- Mg2ZrO4 (space group P4122), (100) surface, from the bulk band edges: ML-r²SCAN IP 6.20 eV